Rough figures, taken from calculations and perturbed at random.

With approximate HSE06, the association energy for neutral defects (positive means attraction) for Si at the Hf position neighboring Ta at the Hf position in ferroelectric orthorhombic hafnia is 0.4 eV.
The approximate HSE06 + spin-orbit coupling result for the barrier height for electrons going from Si to Ge0.96875Sn0.03125 of the Si/GeSn (Sn fraction 0.03125) interface (substrate: Si0.5Ge0.5(001)) is 0.6 eV.
The approximate PBE0 association energy for (Hf_In–Mg_In)× from Hf_In• + Mg_In′ (positive means attraction) for Hf at the In position neighboring Mg at the In position in bixbyite indium(III) oxide (Ia-3) is 0.21 eV.
The short answer is that the approximate r2SCAN metastable (+1/+2) double donor level above the valence band for Cl on Se's site next to In on Zn's site in zinc-blende ZnSe (F-43m) is about 1.6 eV.
Next is the In0.4375Ga0.5625As0.3125Sb0.6875/HgZnTe (Hg fraction 0.25) interface (substrate: GaSb(110)), where approximate HSE06 + spin-orbit coupling puts the barrier height for holes going from In0.4375Ga0.5625As0.3125Sb0.6875 to Hg0.25Zn0.75Te at 0.35 eV.
